Estimated by a model fitted to DFT

| compound | method | remark | work of separation [J/m²] |
|---|---|---|---|
| Bi (011̄2) on top of Ir (100) | ML-r²SCAN+rVV10 | - | 3.22 |
| Ir (110) on top of Ta₅Si₃ (110) | ML-r²SCAN+rVV10 | - | 5.89 |
| Au (100) on top of BaPd (111) | ML-r²SCAN+rVV10 | - | 2 |
| Cmcm ScSi(001) on P-3m1 PtSe2(0001) | ML-r²SCAN+rVV10 | - | 0.96 |
| TlBiTe₂ (101̄4) on top of GaSb (110) | ML-r²SCAN+rVV10 | - | 0.64 |
| R-3m LiPb(10-11) on Fm-3m SrF2(111) | ML-r²SCAN+rVV10 | this method failed a lab check: work of separation | 0.72 |
| WN (101̄0) on top of ZnIn₂Te₄ (001) | ML-r²SCAN+rVV10 | this method failed a lab check: work of separation | 0.42 |
| Pm-3m YMg(110) on C2/m Hf2Te(001) | ML-r²SCAN+rVV10 | - | 1.49 |
| BaS₃ (101) on top of TlErS₂ (0001) | ML-r²SCAN+rVV10 | - | 0.4 |
| Sr₃P₄ (110) on top of NaCl (110) | ML-r²SCAN+rVV10 | - | 0.55 |
| NiSi₂ (110) on top of cubic GaN (110) | ML-r²SCAN+rVV10 | this method failed a lab check: work of separation | 2.05 |
| Pb (001)–CoSi₂ (111) interface | ML-r²SCAN+rVV10 | this method has passed no lab check, and failed one on pairs that react | 1.7 |
| ScRh₃ (100) on top of MnAs (101̄0) | ML-r²SCAN+rVV10 | - | 3.27 |
| Re (0001)–KTaO₃ (110) interface | ML-r²SCAN+rVV10 | this method failed a lab check: a work of adhesion's change between two substrates | 0.93 |
| Pr₂O₂Te (103) on top of ZnSe₂ (110) | ML-r²SCAN+rVV10 | - | 0.97 |
| Cu (100) on top of Cd (101̄0) | ML-r²SCAN+rVV10 | - | 2.29 |
| Pnma CoB(110) on Fd-3m MgAl2O4(110) | ML-r²SCAN+rVV10 | this method failed a lab check: work of separation | 1.54 |
| Ta₂Ni (110) on top of LaPd₃ (110) | ML-r²SCAN+rVV10 | - | 4.22 |
| Co₂FeSi (111) on top of Ta₃N₅ (001) | ML-r²SCAN+rVV10 | this method failed a lab check: work of separation | 3.59 |
| ScRh₃ (100) on top of BiTi₈O₇ (010) | ML-r²SCAN+rVV10 | - | 3.67 |
| Y (0001)–La₂O₃ (0001) interface | ML-r²SCAN+rVV10 | this method failed a lab check: a work of adhesion's change between two substrates | 1.55 |
| V₂AlC (0001) on top of NbSe₃ (001) | ML-r²SCAN+rVV10 | - | 3.17 |
| Pb (100) on top of YNi₂ (111) | ML-r²SCAN+rVV10 | - | 2.34 |
| SrGa₄ (103) on top of ScSe (100) | ML-r²SCAN+rVV10 | - | 0.93 |